* LiMg4Ru2H13 (P63/mmc), (0001) surface, from the bulk band edges: ML-HSE06 ionization potential 6.22 eV
* ScSe (100) [Fm-3m]/Ta3N5 (001) [Cmcm]: ML-r2SCAN+rVV10 (remark: this method failed a lab check) ideal work of separation (W_sep) 1.84 J/m²
* Li impurity in Al at T = 450 K: ML-r2SCAN segregation free energy at grain boundaries (ΔF_seg) -0.23 eV
* calcium heptafluorotantalate (P21/m): ML-r2SCAN bulk modulus B0 62 GPa
* CaMnGe2O6 (P21/c): ML-r2SCAN+U effective mass of holes 14.4 m0
* Cu2WO4 (Cmcm): ML-r2SCAN average lattice thermal conductivity κL at room temperature without isotope scattering (Boltzmann transport equation, r2SCAN) 1.57 W/(m·K)
* KTcH2F8 (P-1), migration of the technetium vacancy, ion charge: 2, path: the easiest: ML-HSE06 on a learned potential's paths migration barrier Em 2.01 eV
* TiGe23N32 (P-43m), Ge vacancy, in the growth that favours it most: ML-r2SCAN with HSE06 band edges (remark: further charges may be stable) formation energy with the Fermi level at midgap 7.34 eV
* Os (0001)–single-layer PtTe2 interface: ML-r2SCAN+rVV10 with HSE06 band edges (remark: this method failed a lab check) ΦBn 1.02 eV
* F-43m GaSb(110) on C2/m Ga2O3(100): ML-r2SCAN+rVV10 with HSE06 band edges valence band offset ΔEv (positive if lower in Ga2O3) 3.29 eV
* amorphous S51Sc25Ta24 oxide: ML-HSE06 (remark: a learned potential made the glass) predicted electronic band gap taking tail states into account 5.03 eV
* Ag2CdGeTe2Se2 (C2): ML-r2SCAN+rVV10 E_f -0.24 eV/atom
* (11-21)-oriented Fe6N surface (P63/m): ML-r2SCAN WF 4.54 eV
* NbPdAs (Pnma): ML-r2SCAN plasma frequency ωp 1.89 eV
* Na2Zn2Se2S (C2/m): ML-r2SCAN+rVV10 effective mass of electrons 0.237 m0
* RbNaSm2O4 (P63/mmc): ML-r2SCAN (remark: without LO-TO splitting) ω_max(Γ) 545 1/cm